None of the values below was calculated or measured; each is a machine-learned estimate of what the named method would yield. Some random noise has been added.

Here the minimum segregation energy (interface minus semiconductor interior, at the most favourable site) for the PtIn2/silicon (001) interface with one copper atom in an interstitial position (remark: an idealized interface) is given by ML-r2SCAN meta-GGA as about -0.99 eV.
Within the ML-r2SCAN meta-GGA approximation, the work of adhesion (energy per area to part the interface into relaxed surfaces, leaving the impurity where the energy is lower) for indium (101) on zircon-type scandium phosphate (100) with hydrogen at a coverage of 1/4 ML where the two meet (remark: not checked against measurements) takes the value about 0.42 J/m^2.
The predicted capture energy (drop in energy on adding one neutral interstitial to the neutral cluster) for a single As4V defect in Ge after capturing an interstitial fluorine atom, using ML-HSE06 hybrid DFT, is about 0.72 eV.
Here the binding energy E_b (neutral defects, > 0 is attractive) for vanadium on Ge's site next to interstitial H in zinc-blende SiGe (F-43m, an ordered alloy) is given by ML-HSE06 hybrid DFT as 1.9 eV.
For a system consisting of one fluorine atom in an interstitial position at the junction of YGa and silicon (111) (remark: an idealized interface), the ML-r2SCAN meta-GGA minimum segregation energy (interface minus semiconductor interior, at the most favourable site) is about -4.1 eV.
With the ML-HSE06 hybrid DFT functional, the association energy (neutral defects, > 0 is attractive) for the Nb–N complex (Nb(Al)–N(O)) in alpha-Al2O3 works out to about 5.9 eV.
The predicted segregation energy (dopant energy at the best interface site minus that inside the semiconductor) for an interstitial aluminum atom sitting between the zinc film and the silicon (110) surface (remark: an idealized interface), using ML-r2SCAN meta-GGA, is -1.9 eV.
Next is the Co_Ge–Ta_Ge center in zinc-blende Si0.5Ge0.5 (atomically ordered alloy), where ML-HSE06 hybrid DFT puts the binding energy of the complex (neutral defects, isolated defects minus complex) at about 1.8 eV.
ML-r2SCAN meta-GGA work of separation after relaxation for lead (001)/ζ-Fe2N-type dimolybdenum carbide (111) with an amount of chlorine equivalent to 1.58 ML between film and substrate (remark: not checked against measurements): 1.1 J/m^2.
For reference, the ML-HSE06 hybrid DFT association energy (energy released on pairing, with all species neutral) for bromine substituting for Se and aluminum substituting for Mo on neighbouring sites in molybdenum diselenide monolayer is about 2.17 eV.
Estimated dopant segregation energy (best interface site relative to the semiconductor interior, negative if the interface is preferred) for an extra hafnium atom between lattice sites at the junction of a-Sc0.9Si0.1O1.55 and germanium (001) (remark: an idealized interface; a learned potential made the glass) (ML-r2SCAN meta-GGA): -6.6 eV.
[ML-r2SCAN+rVV10] The relaxed work of separation for the interface between nickel monoaluminide (110) and N-terminated ε-Fe2N-type ditantalum nitride (-12-11) containing nitrogen at 6.9 atoms per nm² (remark: this method has passed no lab check, and failed one on pairs that react) is 2.6 J/m^2.
In the ML-HSE06 hybrid DFT description of a defect pair of rhenium on the germanium site and vanadium in an interstitial position in zincblende Si0.5Ge0.5 (F-43m, #216, an ordered alloy), the E_bind (energy released on pairing) for neutral defects is 1.9 eV.
With ML-HSE06 hybrid DFT, the pairing energy (neutral defects, energy cost of separating the pair) for a Ni_Si-As_C pair in 4H-CSi is 3.5 eV.
The ML-r2SCAN meta-GGA number for the segregation energy (energy change on moving the dopant from inside the semiconductor to its most stable interface site) of interstitial boron placed at the IrSn2-on-silicon (110) interface (remark: an idealized interface) is -3.4 eV.
